Within ML-r²SCAN+rVV10 with HSE06 band edges, Ce(001) on SrSnO3(001) (orthorhombic perovskite structure) is found to have an n-type barrier height of -0.34 eV.